Neural-network predictions for possibly hypothetical materials (not simulated directly).

crystal & space group & theory & resistivity times mean free path [×10⁻¹⁶ Ω m²] \\
\hline
ScPd4Au4 & I4/mmm & ML-r2SCAN & 14.5 \\
Ni2CoFe3(PO4)6 & P1, #1 & ML-r²SCAN+U & 142 \\
Ta5WSb2 & P4/mmm & ML-r2SCAN & 15.5 \\
Si2Pd3Ge5 & Ibam & ML-r2SCAN & 25.8 \\
La2Fe4InSn3 & I41/a, #88 & ML-r2SCAN & 30.0 \\
Y3Pd7Au2 & R-3m, #166 & ML-r2SCAN & 21.3 \\
EuNi2P2 & I4/mmm, #139 & ML-r2SCAN & 14.7 \\
HfMgV12Sn4 & P-62m, #189 & ML-r2SCAN & 39.2 \\
Ca2Co3Ge & R-3m, #166 & ML-r2SCAN & 19.9 \\
Mn2CuZn3Al3 & R-3c, #167 & ML-r2SCAN & 17.3 \\
Sr6AlP & I-43m, #217 & ML-r2SCAN & 65 \\
HfTaMn4 & P-3m1, #164 & ML-r2SCAN & 30.1 \\